Estimates, from a fitted model

Columns: ML-estimated Debye characteristic temperature [K]; ML-estimated Young's modulus [GPa]; ML-estimated bulk modulus [GPa]; ML-estimated coefficient of thermal conductivity [W/(cm K)]
LaNiSe$_3$ | 250, 80, 76, 0.0110
YZn2Bi2Se2O4 | 260, 100, 71, 0.0132
Se0.8Te0.2 | 160, 33, 17.2, 0.0123
SrAgAs$_{0.2}$Sb$_{0.8}$ | 230, 75, 47.2, 0.0150
Ta$_{0.94}$Bi$_{0.06}$O$_{0.89}$N | 420, 280, 262, 0.0426
AsCo$_2$Mg | 380, 170, 137, 0.161
BiPtS | 200, 90, 102, 0.085
CeAgN2 | 350, 150, 128, 0.067
C$_3$NbTaTi | 720, 515, 293, 0.326
SrH10N2Cl4O | 290, 26, 21.3, 0.0099
FeGa$_3$Y | 350, 140, 99, 0.096
Ba$_3$Ir$_2$O$_9$Si | 320, 120, 117, 0.0188
C$_2$GeZr$_3$ | 560, 280, 177, 0.270
Ga$_8$Gd$_4$Tb | 280, 120, 72, 0.104
BSn$_{0.4}$Pb$_{0.6}$ | 250, 100, 74, 0.210
MnNNi$_3$ | 370, 180, 175, 0.161
CuPd$_2$Se$_2$ | 220, 71, 102, 0.0444
In$_9$La$_{26}$Ru$_8$ | 170, 56, 49.1, 0.0080
Sb$_{7.5}$Si$_{0.5}$S$_{8.1}$ | 210, 36, 27.6, 0.0096
Ni$_{0.1275}$Fe$_{0.7225}$V$_2$Se$_4$ (C2/m) | 260, 90, 73, 0.0235
Mo$_2$Si (Pbcn) | 530, 330, 244, 0.191
Cr$_2$GeN (P6$_3$/mmc) | 480, 210, 171, 0.154
BaCuO$_4$Y | 400, 150, 114, 0.0284
Cu$_3$Ru$_2$S$_7$ | 300, 80, 91, 0.0482
FeGe$_4$ | 370, 150, 107, 0.096
BaPd$_2$Sn | 180, 59, 55, 0.204
Co$_{1.49}$Fe$_{0.51}$CrGa | 390, 190, 184, 0.061
PRhY | 310, 170, 138, 0.076
Ta$_3$Te$_6$V | 180, 65, 46.9, 0.0185
Zn3Ni | 350, 130, 114, 0.98
H$_2$Sb | 180, 16, 10.2, 0.080
Ta$_{0.97}$As$_{0.03}$Mn$_2$ | 380, 260, 188, 0.079